PdVP [Pnma]
functional: ML-DFT (PBEsol)
intrinsic resistivity at 300 K: 89 μΩ cm

Au₁₀Ag₉Cu₃Sr₆ [Pca2₁]
functional: ML-r2SCAN meta-GGA
intrinsic resistivity at 300 K: 16.5 μΩ cm

SrYSi2Ni5 [P-6]
functional: ML-r2SCAN meta-GGA
intrinsic resistivity at 300 K: 24.1 μΩ cm

Sn₄Sc [Ccce]
functional: ML-r2SCAN meta-GGA
intrinsic resistivity at 300 K: 33.2 μΩ cm

CuTh [R-3]
functional: ML-r2SCAN meta-GGA
intrinsic resistivity at 300 K: 69 μΩ cm

Fe₂Si (diiron silicide) [P-3m1]
functional: ML-DFT (PBEsol)
intrinsic resistivity at 300 K: 25.4 μΩ cm

MoOBr2 [Immm]
functional: ML-DFT (PBEsol)
intrinsic resistivity at 300 K: 25.9 μΩ cm

Nb₃Sc₂N₄ [C2/m]
functional: ML-r2SCAN meta-GGA
intrinsic resistivity at 300 K: 46.1 μΩ cm

Ni₂Hf₃Si [Fd-3m]
functional: ML-r2SCAN meta-GGA
intrinsic resistivity at 300 K: 188 μΩ cm

Cu₅Sr [Pnma]
functional: ML-r2SCAN meta-GGA
intrinsic resistivity at 300 K: 10.9 μΩ cm

Al₃C [P6₃22]
functional: ML-r2SCAN meta-GGA
intrinsic resistivity at 300 K: 10.8 μΩ cm

In₄PdNiBa₂ [I4/mmm]
functional: ML-r2SCAN meta-GGA
intrinsic resistivity at 300 K: 38.8 μΩ cm

Ir₃Ga [Pm-3m]
functional: ML-r2SCAN meta-GGA
intrinsic resistivity at 300 K: 30.5 μΩ cm

InNi₄Zr [F-43m]
functional: ML-DFT (PBEsol)
intrinsic resistivity at 300 K: 42.2 μΩ cm

AgSc₃N [Pm-3m]
functional: ML-r2SCAN meta-GGA
intrinsic resistivity at 300 K: 55 μΩ cm

Ir₇Ag [Fm-3m]
functional: ML-DFT (PBEsol)
intrinsic resistivity at 300 K: 7.9 μΩ cm

Sn₂Pd₂Ca [P4/nmm]
functional: ML-r2SCAN meta-GGA
intrinsic resistivity at 300 K: 27.5 μΩ cm

Ag₇Al₃Hf₄BaTe₆ [P2₁/m]
functional: ML-r2SCAN meta-GGA
intrinsic resistivity at 300 K: 63 μΩ cm

Mo₄Ti₄Ta [I4/m]
functional: ML-r2SCAN meta-GGA
intrinsic resistivity at 300 K: 39.6 μΩ cm

MoC [P-6m2]
functional: ML-r2SCAN meta-GGA
intrinsic resistivity at 300 K: 9.0 μΩ cm

Ru₃LaB₂ [P6/mmm]
functional: ML-r2SCAN meta-GGA
intrinsic resistivity at 300 K: 35.7 μΩ cm

CrTe₂ (chromium ditelluride) [Cmc2₁]
functional: ML-r2SCAN meta-GGA
intrinsic resistivity at 300 K: 74 μΩ cm

SnCu₁₂In₂Ca₃ [F-43m]
functional: ML-r2SCAN meta-GGA
intrinsic resistivity at 300 K: 24.2 μΩ cm

Cu₉Ge [P4/mmm]
functional: ML-r2SCAN meta-GGA
intrinsic resistivity at 300 K: 5.2 μΩ cm